Rough figures, taken from calculations and perturbed at random

baddeleyite-type HfO2, interstitial H as a nearest neighbour of a single Ta atom replacing Hf by approximate HSE06 → binding energy of the neutral pair 2.12 eV